A fitted model's guesses for materials that may not exist:

[ML-r2SCAN with HSE06 band edges] Au4Sn3O12 (P1), Sn vacancy, in the growth that favours it most (remark: further charges may be stable): formation energy with Fermi level in mid gap = 5.67 eV
[ML-r²SCAN] BaCa gate electrode on a-SiO₂ (remark: a learned potential made the glass): unrelaxed work of separation = 3.07 J/m²
[ML-r²SCAN] Sc₃Pb₂AlB₁₂ (P6/mmm): bulk modulus = 140 GPa
[ML-r²SCAN] BaIrCu4 (Pmma): bulk modulus = 78 GPa
[ML-r²SCAN] 3C-SiC(110) covered by CuAl: interface energy = 2.34 J/m²
[ML-r2SCAN+rVV10 with HSE06 band edges] zircon-type CaCrO₄(110) with a tetragonal KGa₃(110) overlayer: valence offset (film less substrate) = 3.35 eV
[ML-r2SCAN+rVV10 with HSE06 band edges] orthorhombic ZnGeN₂(010) with a rhombohedral Al₆Ge₅(101̄1) overlayer: valence offset (film less substrate) = 2.01 eV
[ML-HSE06] amorphous Si76Al15La6Sr3 oxide (remark: a learned potential made the glass): estimated gap with tail states = 5.78 eV